Surrogate-model predictions

Crystal, Functional, Work of separation [J/m²]
BiSe2(10-1) [C2/m]/GaSb(100) [F-43m] interface, ML-predicted r2SCAN+rVV10, 1